{"formula": "Ag1 Au1 In1", "sg": "No. 216", "xc": "ML-r2SCAN", "B_0 [GPa]": 89}
{"formula": "O2 Sb2 Sr2 Te3", "sg": "No. 12", "xc": "ML-r2SCAN+rVV10", "B_0 [GPa]": 40.2}